Machine-learning estimates, not calculations

crystal, functional, W_sep [J/m^2]
ScTe (101̄1) deposited on MoP (0001), estimated r2SCAN+rVV10, 3.2